Estimates for ideal, clean interfaces

[estimated r2SCAN+rVV10] trigonal La2O3(0001) covered by cubic TbZn(100) (remark: this method failed a lab check: work of separation): ideal work of separation = 1.43 J m⁻²
[estimated r2SCAN+rVV10] Mg(0001) on top of 4H-type SiC(10−10) (remark: this method failed its lab check): ideal work of separation = 2.4 J m⁻²
[estimated r2SCAN+rVV10] Ce(111) on Sn-ended Zr2SnC(0001) (211 MAX structure) (remark: this method has passed no lab check, and failed one on pairs that react): ideal work of separation = 2.8 J m⁻²
[estimated r2SCAN+rVV10] orthorhombic KAs(001) covered by cubic SiC2N4(100): ideal work of separation = 0.99 J m⁻²
[estimated r2SCAN+rVV10] R-3m Y2C(0001) on Pm-3m NbO(100): ideal work of separation = 2.28 J m⁻²
[estimated r2SCAN+rVV10] cubic BeS(111)A covered by rhombohedral CrGeTe3(0001): ideal work of separation = 0.36 J m⁻²
[estimated r2SCAN+rVV10] monoclinic HfSe3(10-1) covered by tetragonal Hf3Ge(100) (remark: this method failed a lab check: work of separation): ideal work of separation = 3.29 J m⁻²
[estimated r2SCAN+rVV10] Fd-3m C(100) on P63mc MgTe(11-20): ideal work of separation = 2.36 J m⁻²